Machine-learning estimates, not calculations

We ran ML-predicted r²SCAN+rVV10 on the rock salt-structured TaC(110)–Pd(001) interface (remark: this method has passed no lab check, and failed one on pairs that react) and found that its work of separation is 4.4 J/m².
When Pm3̄n V₃Sb(110)/P6̄m2 LiPd(0001) is calculated with ML-predicted r²SCAN+rVV10, the work of separation is 4.2 J/m².
When F4̄3m InSb(110)/Pmmm KAuO₂(011) is calculated with ML-predicted r²SCAN+rVV10, the work of separation is 0.6 J/m².
We ran ML-predicted r²SCAN+rVV10 on Pnma Pd3B(001) on Immm V3B4(001) and found that its work of separation is 4.2 J/m².